SrIr4 intermetallic [#87]
functional: ML-r2SCAN
compression modulus: 186 GPa

Ba5GaSi2 (barium gallium silicide) [#140]
functional: ML-r2SCAN
elastic shear modulus: 12.4 GPa

NaMg4Pd5 intermetallic [#123]
functional: ML-PBEsol
bulk resistivity at room temperature: 4.7 μΩ-cm

YLuO3/LaAlO3 heterostructure, strained to SrTiO3 (001)
functional: an ML model of a dielectric-dependent hybrid with spin–orbit coupling
remark: this method failed a lab check
valence band step from LaAlO3 to YLuO3: 0.41 eV

Sc4ThN4 (scandium thorium nitride) [#87], neutral N vacancy defect, under nitrogen-rich conditions
functional: ML-r2SCAN
E_f: 4.59 eV

RaCa7Zr12O32 (radium calcium zirconium oxide) [#8]
functional: ML-r2SCAN
valence-band hole effective mass: 7.1 mₑ

CdC4N2H14Cl4 [#14]
functional: ML-r²SCAN+D4
compression modulus: 21.7 GPa

Ag12Sc3TlS16 (silver scandium thallium sulfide) [#38]
functional: ML-r²SCAN+rVV10
formation energy per atom: -0.56 eV per atom

BaPbF4 (barium lead fluoride) [#141]
functional: ML-r²SCAN+U+rVV10
valence-band hole effective mass: 3.5 mₑ

PbTiO3/BaxPb1−xZrO3 (x = 0.5) heterostructure, strained to LaLuO3 (001)
functional: an ML model of a dielectric-dependent hybrid with spin–orbit coupling
remark: this method failed a lab check
valence band step from Ba0.5Pb0.5ZrO3 to PbTiO3: 0.48 eV

Y5LiBi3 [P63/mcm], neutral Bi vacancy, Bi-rich
functional: ML-r2SCAN
E_f: 3.80 eV

Dy3Ta12B4S4 [Pmmm]
functional: ML-r2SCAN
remark: 4f levels left out
predicted band gap: 0.00 eV